Estimated by a model fitted to DFT

{"formula": "monoclinic HfO2", "sg": "P21/c", "case": "F_O-Cu_i pair", "xc": "ML-estimated HSE06", "binding energy (positive if they attract) (Fermi level at the conduction band's bottom) [eV]": 1.06}